Values estimated by a neural network for possibly hypothetical materials.

Ba2YAg5Se6 in R3 | ML-r²SCAN | total (electronic + ionic) dielectric constant: 15.7
orthorhombic ZnMg2S2O9 in Pnnm | ML-PBEsol | total (electronic + ionic) dielectric constant: 7.6
triclinic MnY2C4 in P-1 | ML-r²SCAN | modulus of rigidity: 62 GPa
trigonal InPbCsCl6 in P-31c | ML-r²SCAN+rVV10 | formation energy: -1.66 eV/atom
AuSn on diamond(110) | ML-r²SCAN with HSE06 band edges (remark: this method failed a lab check) | n-type Schottky barrier height: 4.07 eV
orthorhombic AlBe2SiGeN5 in C222_1 | ML-r²SCAN | clamped-ion permittivity ε_∞ computed with the r2SCAN functional: 4.56
interface between Sr3Cd and amorphous zirconia, interfacial oxygen 4.5 nm⁻² | ML-r²SCAN (remark: a learned potential made the glass; this method failed a lab check) | effective workfunction Φ_eff: 3.53 eV
monoclinic K4IGa12Sb6P4 in Cm | ML-r²SCAN | estimated band-gap energy: 0.00 eV
triclinic C18H12FSO3 in P-1 | ML-r²SCAN+rVV10 | electron effective mass m*: 6.6 m_0
CuMnAs(100)/MgMoN2(0001) interface | ML-r²SCAN+rVV10 with HSE06 band edges (remark: this method failed a lab check) | n-type Schottky barrier height: 1.49 eV
cubic AlHf2 in Fd-3m | ML-r²SCAN (remark: without LO-TO splitting) | highest phonon wavenumber at q = 0 (without LO–TO splitting): 321 cm^-1
monoclinic Ti6Si2C in P2_1 | ML-r²SCAN | formation energy: -0.71 eV/atom